Si₀.₆₉Ge₀.₃₁OxNy glass (N/(N+O) = 0.48) by ML-r2SCAN (remark: a learned potential made the glass) => static relative permittivity 7.00
Ti₂Be₂Cd₂GeO₁₀ (010) [Pnma], from the bulk band edges by ML-r2SCAN => ionisation energy 6.92 eV
amorphous SiO₂–HfO₂ dielectric stack incorporating a layer of Ba–Nd–O with cation fractions of 50% Ba and 50% Nd by ML-r2SCAN (remark: a learned potential made the glass; this method failed a lab check; the HfO2 is largely crystalline) => shift in threshold voltage -1.039 V
KGe₂V₃O₉ [P6₃/mmc] by ML-r²SCAN+U (remark: without LO-TO splitting) => highest optical phonon frequency at Γ 910 cm^-1
As₃₃Sb₂₆Se₂₉Ta₁₂ glass by ML-r2SCAN (remark: a learned potential made the glass) => static relative permittivity 24.3
Fm-3m Pb(100) on Cmcm Sr3Sn2O7(100) by ML-r²SCAN+rVV10 (remark: this method failed a lab check) => work of interfacial separation 0.53 J/m2
In5Pb6 [C2/m] by ML-r2SCAN => intraband plasma frequency 5.35 eV
As₂₄Ga₃₀Ge₁₅Se₃₁ glass by ML-r²SCAN with HSE06's shift (remark: a learned potential made the glass; this method failed a lab check) => predicted Tauc gap 1.04 eV
monolayer MoSSe (Se side down) supported on MoSi₂(110) by ML-r²SCAN+rVV10 => unrelaxed work of adhesion 0.77 J/m2
Ca₂YMg₃TiRuO₁₁ (112̄) [P1], from the bulk band edges by ML-HSE06 => ionisation energy 7.07 eV
Ca₁₁Fe₇₇P₁₂ glass by ML-r2SCAN (remark: a learned potential made the glass; the modulus is about 15% above a fully relaxed glass's) => Young modulus 102 GPa
Mo₁₈Ni₃Ta₇₉ glass by ML-r2SCAN (remark: a learned potential made the glass) => ρ 15.06 g/cm3